* K2NaBSb2 in C2/m: ML-r2SCAN+rVV10 and r2SCAN hole polaron binding 46 meV